# A fitted model's guesses for real and hypothetical materials

With ML-r2SCAN, we obtain for YAg3Sn8 (space group P3m1) a resistivity–mean free path product along the best axis of 20.3 ×10⁻¹⁶ Ω m².
With ML-r²SCAN shifted to the HSE06 gap, we obtain for ZrLiCs₂OF₅ (space group #107) a birefringence value (Δn) at λ = 589 nm of 0.088.
With ML-r2SCAN, we obtain for NRu₄Si (space group #187) a hyperbolic spectral bandwidth Δ(ħω) of 0.000 eV.
Calculations on Ba2Sr3Zn10InRh2 (space group Immm) with ML-r2SCAN yield an unscreened Drude plasma energy of 2.79 eV.